Properties predicted by machine learning for materials that may not exist (not first-principles results)

crystal  space group  system  functional  remark  result
amorphous SiO₂–HfO₂ dielectric stack whose bismuth oxide interlayer contains 10.9×10¹⁴ cations per square centimetre  -  -  ML-r2SCAN  a learned potential made the glass; this method failed a lab check; the HfO2 is largely crystalline  gate threshold voltage shift -0.719 V
In(101) on SnO2(110) (rutile structure)  -  -  ML-r2SCAN+rVV10  this method failed a lab check  interface separation energy 1.33 J/m^2
amorphous Si₀.₇₄La₀.₂₁Al₀.₀₅OxNy (N/(N+O) = 0.31)  -  -  ML-r2SCAN  a learned potential made the glass  E_form -2.46 eV per atom
K₂Ti₃N₂O₁₂  P3₁21  -  ML-r2SCAN+U  -  hole effective mass mh* 10.8 m₀
PdPbWO₆  P3̄1c  -  ML-r2SCAN  -  hole effective mass mh* 0.94 m₀
LaAg₄Zn (111)  F4̄3m  -  ML-r2SCAN  -  work function Φ 4.04 eV
BaMg₂As₂  P3̄m1  C-on-As substitution (C_As)  ML-HSE06  further charges may be stable  ε(0/−1) − Ev 0.56 eV
amorphous Si₀.₄₅B₀.₃₂Al₀.₂₃OxNy (N/(N+O) = 0.52)  -  -  ML-r2SCAN  a learned potential made the glass  total dielectric constant (electronic + ionic) 6.55
ScAuZn₁₁  C2/m  -  ML-r2SCAN  -  shear modulus of elasticity 51 GPa
Pb3GeO5  P21  F on O's site, in the growth that favours it most  ML-r2SCAN with HSE06 band edges  further charges may be stable  midgap formation energy 0.00 eV
amorphous As₁₄In₁₆Se₇Te₆₃  -  -  ML-r2SCAN+rVV10  a learned potential made the glass  tensile modulus 21.7 GPa
In₀.₃₁₂₅Ga₀.₆₈₇₅P/Si₀.₇₅Ge₀.₂₅ heterojunction on Ge(001)  -  -  ML-HSE06 + SOC  this method failed a lab check  conduction band discontinuity ΔEc (positive if higher in Si₀.₇₅Ge₀.₂₅) -0.69 eV
Ti₂Mo₃Cu (202̄3)  P6₃/mmc  -  ML-r2SCAN  -  surface energy 2.61 J/m^2
NiSb on Si(111), with segregated Sb  -  -  ML-r2SCAN  -  areal energy density of the interface 0.49 J/m^2
NbPdAl₃  P4mm  -  ML-r2SCAN  -  estimated bandgap energy 0.00 eV
LaCd(100)/YF₃(010) contact  -  -  ML-r2SCAN+rVV10 with HSE06 band edges  this method failed a lab check  barrier height ΦBn 2.19 eV
Fe₂Mn₂O₇  Fd3̄m  -  ML-HSE06  -  high-frequency dielectric constant 7.43
Ca(ClO₄)₂·4H₂O  P1̄  -  ML-r2SCAN+rVV10  -  shear modulus of elasticity 10.0 GPa
BaGa2B  Pmm2  (111) surface  ML-r2SCAN  -  work function Φ 2.95 eV
FePt(001)/Rb₂S(110) contact  -  -  ML-r2SCAN+rVV10 with HSE06 band edges  this method failed a lab check  barrier height ΦBn 0.55 eV
CH₇F₅N₆O₂S  P1̄  -  ML-DD-r2SCANH with spin-orbit coupling  -  estimated bandgap energy 8.10 eV
ZnBeTe₂  R3m  -  ML-r2SCAN  -  high-frequency dielectric constant 7.29
F-43m ScAuSn(110) on Fm-3m BaF2(110)  -  -  ML-r2SCAN+rVV10  this method failed a lab check  work of separation per unit area 0.99 J/m^2
amorphous Sb₄₀Se₂₂Ta₃₈  -  -  ML-r2SCAN  a learned potential made the glass  total dielectric constant (electronic + ionic) 22.7
TiAl(101)/Ni₂Si(101) interface  -  -  ML-r2SCAN+rVV10  this method failed a lab check  interface separation energy 3.95 J/m^2
Ba₃Zn₂In₃  Cmcm  -  ML-r2SCAN  -  E_f -0.43 eV per atom
amorphous Ge₀.₇₂Ti₀.₂₈O₂  -  -  ML-r2SCAN  a learned potential made the glass  estimated energy gap including band tails 3.48 eV
CuPd(110)/tungsten carbide-structured TaN(101̄0) interface  -  -  ML-r2SCAN+rVV10  this method failed a lab check  interface separation energy 2.29 J/m^2
largely disordered PbHf gate on amorphous ZrO₂, with 2 interfacial O atoms per nm²  -  -  ML-r2SCAN  a learned potential made the glass  unrelaxed work of separation 3.45 J/m^2
cubic CdSe(110) grown on TaON(111̄)  -  -  ML-r2SCAN+rVV10 with HSE06 band edges  -  valence band discontinuity ΔEv (positive if higher in CdSe) 1.12 eV
Sc3NbC2S2  P3m1  -  ML-r2SCAN  -  Drude plasma frequency 2.06 eV
bilayer InPdS3  -  -  ML-r2SCAN+rVV10  this method failed a lab check  separation energy per unit area 0.406 J/m^2